Surrogate-model predictions for possibly hypothetical materials.

ML-r²SCAN run on ordered AgLaTe0.5S1.5 (space group C2, No. 5), calculated at 300 K finished: heat capacity weighted anharmonic linewidth percent of frequency = 5.9
ML-r²SCAN run on F19Ga3Pb5 (space group I4cm, No. 108), calculated at 300 K finished: heat capacity weighted anharmonic linewidth percent of frequency = 7.4
ML-r2SCAN+U run on F7Na3Ni2 (space group I4/mmm, No. 139), calculated at 300 K finished: heat capacity weighted anharmonic linewidth percent of frequency = 7.6
ML-r2SCAN+rVV10 run on AlGa2S3 (space group C2/m, No. 12), calculated at 300 K finished: heat capacity weighted anharmonic linewidth percent of frequency = 0.8
ML-r2SCAN+rVV10 run on AlCs6Sb3 (space group P2_1/m, No. 11), calculated at 300 K finished: heat capacity weighted anharmonic linewidth percent of frequency = 4.4
ML-r2SCAN+U run on Ca3LaMn2O12W2 (space group P1, No. 1), calculated at 300 K finished: heat capacity weighted anharmonic linewidth percent of frequency = 3.3
ML-r²SCAN run on AsGaMg2O6 (space group R3, No. 146), calculated at 300 K finished: heat capacity weighted anharmonic linewidth percent of frequency = 1.3
ML-r2SCAN+rVV10 run on PbCaTe4 (space group P4/nbm), at 300 K finished: heat capacity weighted anharmonic linewidth percent of frequency = 4.4
ML-r2SCAN+rVV10 run on K2Mn3Se4 (space group Ibam), at 300 K finished: heat capacity weighted anharmonic linewidth percent of frequency = 2.8
ML-r2SCAN+U run on CuMgO7Sb2 (space group C2, No. 5), calculated at 300 K finished: heat capacity weighted anharmonic linewidth percent of frequency = 2.6
ML-r²SCAN run on Be5CdS6 (space group C2/m, No. 12), calculated at 300 K finished: heat capacity weighted anharmonic linewidth percent of frequency = 1.6
ML-r2SCAN+U run on O24Sb3V7 (space group P1, No. 1), calculated at 300 K finished: heat capacity weighted anharmonic linewidth percent of frequency = 3.3
ML-r²SCAN run on DyOsO4Cl (space group C2/m), at 300 K finished: heat capacity weighted anharmonic linewidth percent of frequency = 4.4
ML-r2SCAN+U run on F6GeV (space group P-1, No. 2), calculated at 300 K finished: heat capacity weighted anharmonic linewidth percent of frequency = 2.2
ML-r²SCAN run on AtCaClEuF2 (space group P1, No. 1), calculated at 300 K finished: heat capacity weighted anharmonic linewidth percent of frequency = 4.2
ML-r²SCAN run on ordered Ba0.5Ca0.5CrO4 (space group I-4m2, No. 119), calculated at 300 K finished: heat capacity weighted anharmonic linewidth percent of frequency = 6.6